{"compound": "KMgS2SeY", "space_group": "Pm, monoclinic", "method": "ML-HSE06 with spin–orbit coupling", "average electron effective mass [m₀]": 0.69}
{"compound": "Sn3H2O4", "space_group": "P41212", "method": "ML-r2SCAN+rVV10", "average electron effective mass [m₀]": 1.50}
{"compound": "ZnSb2", "space_group": "P-1", "method": "ML-r2SCAN+rVV10", "average electron effective mass [m₀]": 0.202}
{"compound": "Br5CsU", "space_group": "C2/c, monoclinic", "method": "ML-r2SCAN+U", "average electron effective mass [m₀]": 17.7}
{"compound": "InLaO3", "space_group": "R3c, rhombohedral", "method": "ML-HSE06 with spin-orbit coupling where it matters, over all directions", "average electron effective mass [m₀]": 0.42}
{"compound": "Ca6N2P8Pu2ScSr3", "space_group": "C2/m, monoclinic", "method": "ML-DFT (r2SCAN)", "average electron effective mass [m₀]": 7.3}
{"compound": "Al6Ca4O16W", "space_group": "I-4, tetragonal", "method": "ML-DFT (r2SCAN)", "average electron effective mass [m₀]": 0.57}
{"compound": "C9H7SbO2", "space_group": "P21/c, monoclinic", "method": "ML-r2SCAN+rVV10", "average electron effective mass [m₀]": 3.9}
{"compound": "AsCl7H2Te2Zr2", "space_group": "P-1, triclinic", "method": "ML-r2SCAN+rVV10", "average electron effective mass [m₀]": 2.20}
{"compound": "C4H11PO2S", "space_group": "Pmn21", "method": "ML-r2SCAN+rVV10", "average electron effective mass [m₀]": 1.81}
{"compound": "ordered Mg0.25Zn0.75As", "space_group": "P21, monoclinic", "method": "ML-r2SCAN+rVV10", "average electron effective mass [m₀]": 0.247}
{"compound": "K2PbSe4Zn", "space_group": "I-42m, tetragonal", "method": "ML-r2SCAN+rVV10", "average electron effective mass [m₀]": 0.39}
{"compound": "C26H34I2N6Ni", "space_group": "P-1, triclinic", "method": "ML-r2SCAN+rVV10", "average electron effective mass [m₀]": 13.3}
{"compound": "FrLiMnS2", "space_group": "I-4m2, tetragonal", "method": "ML-r2SCAN+rVV10", "average electron effective mass [m₀]": 1.50}
{"compound": "AgInTi", "space_group": "F-43m, cubic", "method": "ML-DFT (r2SCAN)", "average electron effective mass [m₀]": 0.85}
{"compound": "CdO4Sc2", "space_group": "C222, orthorhombic", "method": "ML-r2SCAN+rVV10", "average electron effective mass [m₀]": 0.54}